Estimates for ideal, clean interfaces

V(110) on top of YSb(100) by ML-estimated r²SCAN+rVV10 -> separation work 2.53 J m-2
R-3m MoB2(10-14) on P4/nmm TaMoN(001) by ML-estimated r²SCAN+rVV10 -> separation work 2.5 J m-2
fcc Co(111) on top of Ag2MoO4(111) by ML-estimated r²SCAN+rVV10 (remark: this method failed a lab check: work of separation) -> separation work 1.31 J m-2
Pb(111) on ThO2(111) (fluorite type) by ML-estimated r²SCAN+rVV10 (remark: this method failed a lab check: a work of adhesion's change between two substrates) -> ideal work of separation (W_sep) 0.4 J m-2
Pm-3m KHgF3(100) on Fd-3m Gd2Ti2O7(100) by ML-estimated r²SCAN+rVV10 -> separation work 1.53 J m-2
PdTe(0001) on top of hexagonal NbN(10-11) by ML-estimated r²SCAN+rVV10 -> separation work 2.92 J m-2
Au(111) on Pd2Si(11−21) (Fe2P type) by ML-estimated r²SCAN+rVV10 (remark: this method has passed no lab check, and failed one on pairs that react) -> ideal work of separation (W_sep) 2.26 J m-2
cubic CdS(100) on top of LaP(100) by ML-estimated r²SCAN+rVV10 -> separation work 1.2 J m-2
Al(111) on TiSi(210) (FeB type) by ML-estimated r²SCAN+rVV10 (remark: this method has passed no lab check, and failed one on pairs that react) -> ideal work of separation (W_sep) 2.11 J m-2
Ta2Se(001) on top of SiO2(001) (P41212) by ML-estimated r²SCAN+rVV10 (remark: this method failed a lab check: work of separation) -> separation work 0.87 J m-2
ZrTe3(001) on top of CuInS2(101) by ML-estimated r²SCAN+rVV10 (remark: this method failed a lab check: work of separation) -> separation work 0.32 J m-2
NbB2(11-20) on top of IrO2(100) by ML-estimated r²SCAN+rVV10 -> separation work 3.59 J m-2